{"compound": "GaV2O6", "space_group": "Cm", "method": "ML-hybrid DFT (HSE06)", "refraction index": 2.15}